Calculated results with some random noise added

Formula	Symmetry	Case	Theory	Remark	Result
tetragonal stannous oxide	-	potassium interstitial migration, q=+1	approximate r2SCAN	-	(0 0 1) in-plane migration barrier 1.17 eV
ZrO2	P21/c	Hf migration by the interstitial mechanism, monoclinic, charge +2	approximate HSE06	-	[1 0 0] migration barrier 2.72 eV
rhombohedral LAO	-	germanium interstitial migration, q=+4	approximate r2SCAN	-	[1 2 -1] migration barrier 1.32 eV
rock salt magnesia	-	antimony interstitial migration, q=+5	approximate HSE06	1 of the search's elastic bands or relaxations gave no result, which could hide a lower path; In r2SCAN another form that isn't compact lies up to 0.5 eV below the one that the barrier counts from	barrier to long-range migration in three dimensions 4.02 eV
hcp titanium	-	diffusion of the Zn_Ti-Vac_Ti complex	approximate r2SCAN	-	(0 0 1) in-plane migration barrier 0.78 eV
anatase titania	-	gallium interstitial migration, q=+3	approximate r2SCAN	-	barrier to long-range migration in three dimensions 1.05 eV
orthorhombic nickel monosilicide	-	diffusion of the B_Si-Vac_Si complex	approximate r2SCAN	-	[0 1 0] migration barrier 1.53 eV
HfO2	Pca21	Ta migration by the interstitial mechanism, polar orthorhombic, charge +2, unpaired electrons: 1	approximate r2SCAN	r2SCAN's barrier changed by +0.33 eV from the smaller supercell to the larger, so it may not be converged in the cell's size	[0 0 1] migration barrier 2.79 eV
zinc blende ZnTe	-	carbon interstitial migration, q=0	approximate r2SCAN	-	barrier to long-range migration in three dimensions 1.08 eV
ZnO	P63mc	F migration by the vacancy mechanism, wurtzite, on O's site, paired with a vacancy of O, charge +1	approximate r2SCAN	-	(0 0 1) in-plane migration barrier 2.74 eV
ordered zinc blende GaInAs2	-	chlorine interstitial migration, q=+1	approximate r2SCAN	-	(0 0 1) in-plane migration barrier 1.18 eV
bulk 2H-molybdenum disulphide	-	germanium interstitial migration, q=0	approximate HSE06	r2SCAN's barrier changed by -0.16 eV from the smaller supercell to the larger, so it may not be converged in the cell's size	(0 0 1) in-plane migration barrier 0.25 eV
AlN	P63mc	Fe migration by the interstitial mechanism, wurtzite, charge +2	approximate HSE06	At the highest saddle the closed shell isn't the lowest electronic state; If the spin changes on the way, to 4 unpaired electrons, the barrier in r2SCAN could be as low as 1.30 eV; In HSE06 the form with 4 unpaired electrons is 0.10 eV lower, and its own barrier is 1.11 eV; If the spin changes on the way, to 2 unpaired electrons, the barrier in r2SCAN in the smaller cell could be as low as 1.97 eV	(0 0 1) in-plane migration barrier 2.82 eV
Y2O3	Ia-3	Zn migration by the interstitial mechanism, bixbyite, charge +2	approximate r2SCAN	-	barrier to long-range migration in three dimensions 0.89 eV
GaP	F-43m	Sb migration by the interstitial mechanism, zinc-blende, charge -1	approximate r2SCAN	-	barrier to long-range migration in three dimensions 2.09 eV
rutile stannic oxide	-	copper interstitial migration, q=+1	approximate HSE06	-	[0 0 1] migration barrier 0.37 eV
zinc blende aluminum arsenide	-	chlorine interstitial migration, q=+1	approximate r2SCAN	-	barrier to long-range migration in three dimensions 1.08 eV
rhombohedral lithium tantalate	-	platinum interstitial migration, q=+2	approximate r2SCAN	-	barrier to long-range migration in three dimensions 1.47 eV